Machine-learning estimates, not calculations

tetragonal SrGa$_4$ (103)/tetragonal MnIr (110) interface / ML-estimated r2SCAN+rVV10 / work of separation (WoS) 3 J m⁻²
hexagonal LaGa$_2$ (10$\bar{1}$1)/WC-type MoP (10$\bar{1}$0) interface / ML-estimated r2SCAN+rVV10 / work of separation (WoS) 2.2 J m⁻²